Predictions of a model fitted to DFT for known or invented materials (not calculations):

Calculations on the (015) surface of Li4La3Pt4 (Immm) with ML-r2SCAN meta-GGA yield a work function of 2.9 eV.
Calculations on Bi3Rh(100) (Im-3) with ML-r2SCAN+rVV10 yield a work function of 4.4 eV.
Calculations on Al15Ca2Y2(01-12) (R-3m) with ML-r2SCAN meta-GGA yield a work function of 3.7 eV.
Calculations on Bi3Ac2Li18TeSe7(110) (Cmm2) with ML-r2SCAN+rVV10 yield a work function of 3.3 eV.
Calculations on the (201) surface of YNb4O6 (P4/mmm) with ML-r2SCAN meta-GGA yield a work function of 3.3 eV.
With ML-r2SCAN meta-GGA, we obtain for VLa3O3(100) (C2/m) a work function of 2.4 eV.
With ML-r2SCAN+rVV10, we obtain for Cr2V2C3(201) (C2/m) a work function of 4.2 eV.
Calculations on Pb2CdAs2(02-21) (R-3m) with ML-r2SCAN meta-GGA yield a work function of 4.1 eV.
Calculations on Zn3AuAg2(001) (Immm) with ML-r2SCAN meta-GGA yield a work function of 4.3 eV.
Calculations on the (110) surface of Sr3Sn4 (Pmm2) with ML-r2SCAN meta-GGA yield a work function of 3.5 eV.
Calculations on the (20-1) surface of Tb4AsI5 (C2/m) with ML-GGA-PBEsol yield a work function of 3.4 eV.
With ML-r2SCAN meta-GGA, we obtain for Au2ZrSc(100) (P4/mmm) a work function of 4.1 eV.
With ML-r2SCAN meta-GGA, we obtain for PtZrSi(20-21) (P-62m) a work function of 4.2 eV.
With ML-r2SCAN meta-GGA, we obtain for ZnFe2Zr6(011) (Immm) a work function of 3.7 eV.
Calculations on Co5FeZnTb3Ge3(111) (Pmm2) with ML-r2SCAN meta-GGA yield a work function of 3.7 eV.
With ML-r2SCAN meta-GGA, we obtain for Mn3Zr(112) (Immm) a work function of 4.0 eV.
With ML-GGA-PBEsol, we obtain for the (001) surface of LiCaFe3Al4 (P4/mmm) a work function of 2.8 eV.
Calculations on Mo2Mg3N6(114) (I4/mmm) with ML-r2SCAN meta-GGA yield a work function of 4.3 eV.
Calculations on RuHg6Se2(111) (Fm-3m) with ML-r2SCAN+rVV10 yield a work function of 4.6 eV.
With ML-r2SCAN meta-GGA, we obtain for Mg2YLa8(010) (C2/m) a work function of 3.0 eV.
With ML-GGA-PBEsol, we obtain for RuSrBa2O6(01-11) (P-3) a work function of 4.2 eV.
Calculations on Ga3AuSc4(001) (P4/mmm) with ML-r2SCAN meta-GGA yield a work function of 4.1 eV.
Calculations on Ag3O4(100) (C2/m) with ML-r2SCAN meta-GGA yield a work function of 6.3 eV.
With ML-r2SCAN meta-GGA, we obtain for the (10-10) surface of ThNiAg (P-62m) a work function of 3.4 eV.